Neural-network predictions for materials that may not exist (not calculations).

## AgInTe2 (I-42d), native In interstitial, at the allowed chemical potentials that minimize its formation energy
ML-r2SCAN+rVV10 with HSE06 band edges results
remark: further charges may be stable
formation energy at the VBM for charge state +1: 1.05 eV

## NbNiSb (F-43m), Sb vacancy, at the allowed chemical potentials that minimize its formation energy
ML-r2SCAN with HSE06 band edges results
remark: further charges may be stable
formation energy at the VBM for charge state +1: 3.40 eV

## In2TeSe2 (R3m), Te on the In site, at the allowed chemical potentials that minimize its formation energy
ML-r2SCAN+rVV10 with HSE06 band edges results
remark: further charges may be stable
formation energy at the VBM for charge state +1: 0.70 eV

## La3Au3Bi4 (I-43d), Sn on Bi's site, in the growth that favours it most
ML-r2SCAN+rVV10 with HSE06 band edges results
remark: further charges may be stable
formation energy at the VBM for charge state +1: 0.59 eV